Learned estimates of DFT results for materials that may not exist:

[ML-r²SCAN with HSE06 band edges] PdH on Si(110) (remark: this method failed a lab check): Schottky barrier Φ_n = 0.60 eV